Output of a DFT surrogate for real and hypothetical materials:

Si1−xGex (x = 0.40625)/Si0.8125Ge0.125Sn0.0625 grown on Si(001) was studied in ML-HSE06 + SOC (remark: this method failed a lab check), where its electron barrier from the first layer into the second equals -0.13 eV.
Within ML-HSE06 + SOC, ZnxCd1−xSe (x = 0.5625)/Zn0.4375Cd0.3125Mg0.25Se0.5625Te0.4375 grown on InP(001) (remark: this method failed a lab check) is found to have an electron barrier from the first layer into the second of 0.44 eV.